Rough figures, taken from calculations and perturbed at random

approximate HSE06 run on α-Al2O3, nearest-neighbour configuration of Zn on the Al sublattice and C occupying one Al site finished: E(+2/+1) − E_VBM = 0.26 eV
approximate HSE06 run on HfZrO4 [Pc], nearest-neighbour pair of one Mg atom in place of a host Hf atom and Mg on the Hf sublattice, an ordered alloy (remark: the host may rearrange around Mg_Hf–Mg_Hf(0); the host may rearrange around Mg_Hf–Mg_Hf(-2)) finished: energy of the 0/-2 transition above the valence band top = 0.83 eV
approximate HSE06 run on alpha-quartz GeO2, substitutional P on the Ge site as a nearest neighbour of P substituting for Ge (remark: the host may rearrange around P_Ge–P_Ge(0)) finished: location of ε(+2/0) above the valence band edge = 4.74 eV
approximate HSE06 run on monoclinic HfO2, Mg on Hf's site next to Y on Hf's site (remark: the host may rearrange around Mg_Hf–Y_Hf(+1)) finished: ε(+1/0) referenced to the valence band edge = 0.78 eV